According to ML-r2SCAN+rVV10, monolayer MoSi2N4 on graphite has a unrelaxed work of separation of 0.35 J/m².
According to ML-r2SCAN+rVV10, monolayer GaSe on NiSi2(110) has a unrelaxed work of separation of 0.33 J/m².
At the ML-r2SCAN+rVV10 level, the ZrSiTe–1L-PdSe2 interface shows a unrelaxed work of separation of 0.29 J/m².
At the ML-r2SCAN+rVV10 level, the ZrSiSe–1L-WS2 interface shows a unrelaxed work of separation of 0.30 J/m².
According to ML-r2SCAN+rVV10, the ZrC(100)–1L-h-BN interface has a unrelaxed work of separation of 0.36 J/m².
According to ML-r2SCAN+rVV10, the TaC(100)–1L-WSi2N4 interface has a unrelaxed work of separation of 0.44 J/m².
According to ML-r2SCAN+rVV10, the Sn(101)–1L-PtSe2 interface has a unrelaxed work of separation of 0.48 J/m².
According to ML-r2SCAN+rVV10, monolayer ZrNCl on Sb(0001) has a unrelaxed work of separation of 0.20 J/m².
According to ML-r2SCAN+rVV10, the Mo(110)–1L-WSe2 interface has a unrelaxed work of separation of 1.32 J/m².
At the ML-r2SCAN+rVV10 level, the ZrSiSe–1L-ZrS3 interface shows a unrelaxed work of separation of 0.30 J/m².
According to ML-r2SCAN+rVV10, the TaS2–1L-MoS2 interface has a unrelaxed work of separation of 0.32 J/m².
According to ML-r2SCAN+rVV10, monolayer MoSi2N4 on TiSe2 has a unrelaxed work of separation of 0.29 J/m².
At the ML-r2SCAN+rVV10 level, the NiSi2(111)–1L-antimonene interface shows a unrelaxed work of separation of 0.79 J/m².
At the ML-r2SCAN+rVV10 level, the Nb(100)–1L-Bi2Se3 interface shows a unrelaxed work of separation of 5.60 J/m².
According to ML-r2SCAN+rVV10, the W(110)–1L-SnSe interface has a unrelaxed work of separation of 3.78 J/m².
According to ML-r2SCAN+rVV10, the Zn(0001)–1L-PdSe2 interface has a unrelaxed work of separation of 0.54 J/m².